ML estimates for possibly hypothetical materials (not calculations)

Cu (001) on top of TiAl-terminated Ti3AlN (001)
functional: ML-r2SCAN+rVV10
remark: this method failed a lab check
work of separation: 3.3 J/m²

Hf(0001) on Hf-ended SrHfO3(010) (orthorhombic perovskite structure)
functional: ML-r2SCAN+rVV10
remark: this method failed a lab check
work of separation: 2.0 J/m²